Machine-learning estimates for known or invented materials.

| compound | symmetry | theory | net spin moment [μB per atom] |
|---|---|---|---|
| orthorhombic MgAcCu<sub>3</sub> | Cmcm, #63 | ML-r2SCAN meta-GGA | 0.000 |
| tetragonal RbAu<sub>4</sub>Sb<sub>4</sub> | P4<sub>2</sub>/nmc, #137 | ML-r2SCAN+rVV10 | 0.000 |